These calculated values have been blurred a little, so none is exact

| crystal | symmetry | case | theory | remark | result |
|---|---|---|---|---|---|
| rhombohedral LaAlO₃ | R3̄c | nearest-neighbor Hf_Al–Ca_La pair | approximate HSE06 | - | donor level (0/1+) above E_v 0.32 eV |
| beta-Ga₂O₃ | C2/m | nearest-neighbor V_O–Ca_Ga pair | approximate HSE06 | - | double donor level (1+/2+) above E_v 0.21 eV |
| HfO₂ | Pca2₁ | Lu_Hf | approximate HSE06 | - | acceptor level (1−/0) above E_v 0.78 eV |
| cubic diamond (C) | - | nearest-neighbor P_C–N_C pair | approximate HSE06 | - | donor level (0/1+) above E_v 3.16 eV |
| wurtzite GaN | P6₃mc | nearest-neighbor Gaᵢ–Mn_Ga pair | approximate HSE06 | Mn_Ga–Ga_i(+2) has rearranged away from the named sites; Mn_Ga–Ga_i(+1) has rearranged away from the named sites | double donor level (1+/2+) above E_v 2.6 eV |
| monoclinic ZrO₂ | P2₁/c | nearest-neighbor Y_Zr–Mg_Zr pair | approximate HSE06 | the host may rearrange around Mg_Zr–Y_Zr(+2); the host may rearrange around Mg_Zr–Y_Zr(+1) | double donor level (1+/2+) above E_v -0.21 eV |
| 4H-SiC | P63mc | Ge on Si's site next to Si on C's site | approximate HSE06 | Ge_Si–Si_C(+1) can rearrange into a lower defect; Ge_Si–Si_C(0) can rearrange into a lower defect | donor level (0/1+) above E_v -0.07 eV |
| alpha-Al2O3 | R-3c | Si on Al's site next to a vacancy of O | approximate HSE06 | Si_Al–v_O can rearrange into a lower defect | triple donor level (2+/3+) above E_v 2.77 eV |
| wurtzite AlN | P6₃mc | nearest-neighbor Ti_Al–Be_Al pair | approximate HSE06 | - | double acceptor level (2−/1−) above E_v 5.39 eV |
| zinc-blende InP | F-43m | P vacancy | approximate HSE06 | - | transition level (1+/3+) above E_v 0.69 eV |
| β-Si₃N₄ | P6₃/m | nearest-neighbor Ti_Si–Si_N pair | approximate HSE06 | - | double donor level (1+/2+) above E_v 1.86 eV |
| cubic Y₂O₃ | - | Hᵢ | approximate HSE06 | - | transition level (1−/1+) above E_v 3.31 eV |
| InGaZnO₄ | P2/m | nearest-neighbor N_O–Li_Zn pair, alloy with ordered site occupancy | approximate HSE06 | the host may rearrange around Li_Zn–N_O(+6); Li_Zn–N_O(+6) may not be converged; Li_Zn–N_O(+4) has rearranged away from the named sites; Li_Zn–N_O(+4) may not be converged | transition level (4+/6+) above E_v -0.06 eV |
| zinc-blende GaSb | - | Ga_Sb | approximate HSE06 | Ga_Sb(-1) may not be converged | double acceptor level (2−/1−) above E_v -0.31 eV |
| 2H-MoS₂ | P6₃/mmc | nearest-neighbor Re_Mo–F_S pair | approximate HSE06 | - | acceptor level (1−/0) above E_v 1.1 eV |
| alpha-quartz SiO₂ | - | nearest-neighbor Cuᵢ–Sn_Si pair | approximate HSE06 | the host may rearrange around Sn_Si–Cu_i(-1) | transition level (1−/1+) above E_v 4.6 eV |